Estimated by a model fitted to DFT

Within ML-predicted r2SCAN+rVV10, the Fm-3m Pt(111)/P4/mbm Nb3Si2(100) interface is found to have a work of separation W_sep of 4.95 J/m2.
Within ML-predicted r2SCAN+rVV10, the R-3m Bi(01-12)/P6_3/mmc Zr(0001) interface is found to have a work of separation W_sep of 2.68 J/m2.
the I4/mcm Ta2B(101)/Fm-3m Cu(110) interface was studied in ML-predicted r2SCAN+rVV10, where its work of separation W_sep equals 4.04 J/m2.
I-42d CuInS2(101) on R-3m RbLuO2(10-14) was studied in ML-predicted r2SCAN+rVV10, where its work of separation W_sep equals 0.59 J/m2.
Within ML-predicted r2SCAN+rVV10, the Pnnm NiSb2(010)/Fm-3m CoSi2(111) interface is found to have a work of separation W_sep of 1.44 J/m2.
the R-3 CaSnO3(0001)/Pnnm OsAs2(010) interface was studied in ML-predicted r2SCAN+rVV10, where its work of separation W_sep equals 0.46 J/m2.
Pm-3m Fe4N(111) on P63/mmc MoTe2(0001) was studied in ML-predicted r2SCAN+rVV10 (remark: this method failed a lab check: work of separation), where its work of separation W_sep equals 1.35 J/m2.
Within ML-predicted r2SCAN+rVV10, the Cmc2_1 WP2(021)/I4/mmm Y2BiO2(001) interface is found to have a work of separation W_sep of 2.84 J/m2.
the I4/m Hf5Te4(110)/P-3m1 Ti2O(01-11) interface was studied in ML-predicted r2SCAN+rVV10, where its work of separation W_sep equals 1.9 J/m2.
Within ML-predicted r2SCAN+rVV10, Pnma TiB(001) on Fm-3m Co2MnGa(100) is found to have a work of separation W_sep of 4.94 J/m2.
Within ML-predicted r2SCAN+rVV10, P-6m2 WN(10-12) on I4mm BaSrTi2O6(110) [perovskite (100)] (remark: this method failed a lab check: work of separation) is found to have a work of separation W_sep of 3.12 J/m2.
the Fm-3m Rh(111)/I4/mcm Co2B(110) interface was studied in ML-predicted r2SCAN+rVV10, where its work of separation W_sep equals 4.84 J/m2.
Within ML-predicted r2SCAN+rVV10, Fm-3m Pt(111) on Pn-3m Cu2O(110) (remark: this method failed a lab check: work of separation) is found to have a work of separation W_sep of 2.28 J/m2.
P63/mmc Mg(0001) on Fm-3m PbS(110) was studied in ML-predicted r2SCAN+rVV10 (remark: this method failed a lab check: work of separation), where its work of separation W_sep equals 0.76 J/m2.
Within ML-predicted r2SCAN+rVV10, the interface between Ag(001) and orthorhombic perovskite-type NaTaO3(120) (remark: this method failed a lab check: a work of adhesion's change between two substrates) is found to have a work of separation W_sep of 0.54 J/m2.
Within ML-predicted r2SCAN+rVV10, the interface between Pd(001) and TiSi-terminated Mn5Si3-type Ti5Si3(0001) (remark: this method has passed no lab check, and failed one on pairs that react) is found to have a work of separation W_sep of 4.39 J/m2.
Within ML-predicted r2SCAN+rVV10, the F-43m VFeSb(110)/P-43n Ag3PO4(110) interface is found to have a work of separation W_sep of 2.01 J/m2.
Within ML-predicted r2SCAN+rVV10, the P4_2/nmc Nb4O5(100)/F-43m InSb(110) interface (remark: this method failed a lab check: work of separation) is found to have a work of separation W_sep of 1.96 J/m2.
Within ML-predicted r2SCAN+rVV10, P63/mmc Tb(0001) on P-6m2 WN(0001) is found to have a work of separation W_sep of 5.21 J/m2.
the R-3m B6O(0001)/P6_3/mmc MoS2(0001) interface was studied in ML-predicted r2SCAN+rVV10, where its work of separation W_sep equals 0.76 J/m2.
the Fd-3m ZrW2(111)/Pm-3m ZrRu(111) interface was studied in ML-predicted r2SCAN+rVV10, where its work of separation W_sep equals 4.63 J/m2.
P42/mnm MgF2(100) on R-3m TlSbTe2(0001) was studied in ML-predicted r2SCAN+rVV10, where its work of separation W_sep equals 0.22 J/m2.
Within ML-predicted r2SCAN+rVV10, the P6_3/mmc Cd(0001)/Pm-3m YPd3(100) interface is found to have a work of separation W_sep of 2.66 J/m2.
the Fm-3m LaMg3(111)/Fm-3m Ag(111) interface was studied in ML-predicted r2SCAN+rVV10, where its work of separation W_sep equals 1.87 J/m2.